Learned estimates of DFT results for real and hypothetical materials

According to ML-r2SCAN+rVV10, amorphous 81ZrO2-19WO3 (mol%) (remark: a learned potential made the glass) has a density ρ of 5.8 g/cm^3.
According to ML-r2SCAN meta-GGA, the (001) face of monoclinic C3HAg2N3O3 (space group C2/c, #15) (from the bulk band edges) has an ionization energy of 6.0 eV.
At the ML-r2SCAN+rVV10 level, the (0001) face of trigonal As4Se7Sn (space group P-3m1, #164) shows an ionization energy of 5.3 eV.
According to ML-r2SCAN meta-GGA, the (001) face of tetragonal NbV7 (space group P4/mmm, #123) has a surface formation energy of 2.4 J m⁻².